# Properties predicted by machine learning for real and hypothetical materials

Calculations on the TaSe2/TiS3 monolayer contact with ML-r2SCAN+rVV10 yield a work of separation without relaxation of 0.29 J/m².
With ML-r²SCAN, we obtain for LaPuN3 [P-1] an isotopically pure average lattice thermal conductivity at 300 K (r2SCAN, BTE) of 5.0 W m-1 K-1.